None of the values below was calculated or measured; each is a machine-learned estimate of what the named method would yield. Some random noise has been added.

According to ML-predicted r2SCAN, the work of adhesion (energy per area to part the interface into relaxed surfaces, leaving the impurity where the energy is lower) for the Cr(110)/VC(110) (rock salt structure) junction incorporating 2/3 ML of F (remark: not checked against measurements) equals 1.4 J/m².
ML-predicted r2SCAN predicts the dopant segregation energy (positive if the dopant prefers the semiconductor interior to every interface site) for the S_Si substitutional defect at the buried interface of Ca5Ge3 (relaxed from COD 1525750)-covered SiGe(110) (remark: an idealized interface) to be -2.2 eV.
Turning to the first-neighbour pair formed by Sc occupying one B site and an empty B lattice site in BN (F-43m), the ML-predicted HSE06 pair stabilization energy (energy saved by combining two neutral defects into a neutral complex) amounts to about 2.1 eV.
The neutral-pair binding energy for an interstitial Ag atom adjacent to one N atom in an interstitial position in germanium, according to ML-predicted HSE06, is 1.5 eV.
Our ML-predicted r2SCAN estimate of the relaxed separation work for Sr-ended SrHfO3(101) (orthorhombic perovskite structure) covered first with Cr impurities at 1.4e15 cm⁻² and then with Rh(111) (remark: not checked against measurements) is about 1.48 J/m2.
Within ML-predicted r2SCAN, the interfacial segregation energy (energy at the preferred interface site, taking the semiconductor interior as zero) for the Cl_i defect in the interfacial region of ScPd3 (relaxed from COD 1523568)/Si(001) (remark: an idealized interface) comes to -3.0 eV.
Using ML-predicted r2SCAN, we find that the separation energy per unit area (after relaxation, impurity kept on the side that minimizes the energy) for the interface between Ga(010) and 4H-type SiC(11-20) containing a sheet density of 1.1e15 N atoms per cm² (remark: not checked against measurements) is 2.02 J/m2.
ML-predicted HSE06 puts the sequential binding energy (energy with which the preformed neutral cluster holds one further neutral interstitial) for an interstitial Na atom trapped by the SeV complex in Ge at 1.5 eV.
Applied to the Zn_i defect at the boundary between Si(110) and a film of V3Si (remark: an idealized interface), ML-predicted r2SCAN gives the interface segregation energy (lowest-energy interface site minus semiconductor bulk site) as about -2.3 eV.
In the ML-predicted HSE06 description of a single B interstitial attached to a dopant-vacancy complex of composition In2V in silicon, the interstitial trapping energy (energy before capture minus energy after, neutral charge states throughout) is 5.0 eV.
The interstitial trapping energy (energy before capture minus energy after, neutral charge states throughout) that ML-predicted HSE06 assigns to F at an interstitial site bound to a vacancy with two As on neighbouring lattice sites in germanium is 2.2 eV.
The value we adopt for the ML-predicted r2SCAN segregation energy per dopant atom of one N atom in an interstitial position at the plane of contact between HfRh3 and Si(110) (remark: an idealized interface) is -1.7 eV.
Evaluating the relaxed separation energy per unit area for the Bi(0001)/YVO4(100) (zircon structure) interface with Cr at a dose of 4.5e14 cm^-2 (remark: not checked against measurements) with ML-predicted r2SCAN gives 0.8 J/m2.
